Values estimated by a neural network for materials that may not exist.

formula; symmetry; system; method; remark; result
Hg0.4375Cd0.5625S/InAs0.125P0.875 on InP(001); -; -; ML-HSE06 + SOC; this method failed a lab check; valence band lineup (first layer measured from the second layer) -0.56 eV
Au₂Ir₃; P4̄3m, No. 215; (100) slab; an ML model of the study of adsorption in HSE06 (starting from r²SCAN's structures); -; E_ads of CO (HSE06) -1.22 eV
junction between Si₁₋ₓGeₓ (x = 0.9375) and In₀.₃₁₂₅Ga₀.₆₈₇₅As₀.₀₆₂₅P₀.₉₃₇₅, pseudomorphic on InP(001); -; -; ML-HSE06 + SOC; this method failed a lab check; valence band lineup (first layer measured from the second layer) 0.76 eV
La0.5Y0.5Al0.5Sc0.5O3/CaZr0.75Sn0.25O3 on SrTiO3(001); -; -; an ML model of a dielectric-dependent hybrid + SOC; this method failed a lab check; conduction band lineup (second layer measured from the first layer) -0.58 eV
Cd₄O₃S; R3m, No. 160; -; an ML model of a calculation of effective masses (r²SCAN on HSE06's structure, without spin-orbit coupling); -; average effective mass of holes 1.45 m₀
As₃NbO₁₀Sr₂; Pnma, No. 62; -; ML-DFT (r2SCAN); -; static ε_r 10.2
CsScW2O8; P-3m1; -; ML-HSE06+D3; -; estimated bandgap energy 5.94 eV
CsMg3ZnP3; Pmm2; at 300 K; ML-r²SCAN+rVV10; -; isotopically pure lattice thermal conductivity 2.48 W/m-K